Crystal & Space group & Method & Static relative permittivity \\
\hline
BaScO(AsO4) & C2/c & ML-r²SCAN & 14.1 \\